Estimates, from a fitted model

Columns: ML-estimated enthalpy of formation [eV/atom]; ML-estimated incompressibility [GPa]; ML-estimated volume per atom V₀ [Å³]; ML-estimated highest zone-center phonon frequency [cm⁻¹]; ML-estimated thermal conductivity [W m⁻¹ K⁻¹]
ReSb$_{7}$Ta$_{5}$: -0.23, 124, 21.2, 247, 4.3
Ba$_{2}$BeCl$_{8}$Cs$_{2}$: -2.51, 20.7, 31.8, 443, 0.57
PrPt$_{3}$: -0.81, 165, 17.73, 180, 20
BeNNa: -0.75, 73, 11.46, 990, 11
CoBr3: -0.59, 14.9, 26.4, 276, 1.3
CoCr$_{2}$MgO$_{7}$Tm: -2.65, 175, 10.35, 717, 3.0
In$_{2}$Nd$_{6}$O$_{18}$ScY$_{3}$: -3.48, 153, 14.20, 643, 2.0
La2SF4: -4.02, 87, 16.23, 439, 2.8
BeCS$_{3}$: -0.39, 19.0, 19.70, 1368, 4.6
Ba2MgN2: -0.70, 49.4, 22.3, 585, 1.5
H$_{6}$K$_{2}$MoO$_{11}$Sr$_{4}$: -2.12, 39.8, 13.84, 2281, 1.4
Ge$_{3}$Na: -0.08, 39.5, 22.8, 276, 13
O$_{9}$P$_{2}$Zn$_{4}$: -2.26, 73, 12.51, 1156, 3.2
Si$_{2}$W$_{3}$: -0.20, 284, 14.15, 489, 15
NaDyF4: -4.00, 76, 12.81, 422, 4.2
O$_{6}$Sm: -1.15, 32.9, 14.69, 1316, 1.5